compound; symmetry; method; CB1–CB2 separation within the CBM spin channel [eV]
triclinic Mg6Fe5S15; P1; ML-r²SCAN+U; 0.1
NaFe3(SeO4)2(OH)6; R-3m; ML-r²SCAN+U; 0.0
triclinic Zn2FeF8; P-1; ML-r²SCAN+rVV10; 1.4
CeSnO3; Pnma; ML-r²SCAN+U; 0.0
CaMoF5; C2/c; ML-r²SCAN+U; 0.4
rhombohedral LaFe2PaS6; R-3; ML-r²SCAN+U; 0.1
tetragonal MnAlAg2RhO6; I4_122; ML-r²SCAN+U; 0.1
triclinic EuPaS2Cl5; P-1; ML-r²SCAN+rVV10; 0.1
SbPuTe2; R-3m; ML-r²SCAN+rVV10; 0.0
Li4PbCrO6; C2; ML-r2SCAN meta-GGA; 1.5
rhombohedral Y2UTl2Bi6PbS16; R-3m; ML-r²SCAN+rVV10; 0.1
SrMoF5; C2/c; ML-r²SCAN+U; 0.5
monoclinic HfCoF6; C2/m; ML-r2SCAN meta-GGA; 0.7
monoclinic Ti2Cd3MoF15; P2_1/c; ML-r²SCAN+U; 0.0
MnGeO(PO4); P-1; ML-r²SCAN+U; 0.6
LiFeIO6; P312; ML-r2SCAN meta-GGA; 0.9
hexagonal ytterbium manganite; P6_3cm; ML-r²SCAN+U; 0.0
triclinic MgBeNiMnTi4O12; P1; ML-r²SCAN+U; 0.0
rhombohedral AgNiSbO4; R-3; ML-r²SCAN+U; 2.0
rhombohedral KLi6RuO6; R-3m; ML-r2SCAN meta-GGA; 0.0
monoclinic K5PuO6; C2/m; ML-r2SCAN meta-GGA; 0.0
tetragonal TlCuF3; I4/mcm; ML-r2SCAN meta-GGA; 0.0
KGdTe2; R-3m; ML-r²SCAN+rVV10; 0.2
monoclinic CoCrF6; C2; ML-r²SCAN+U+rVV10; 0.2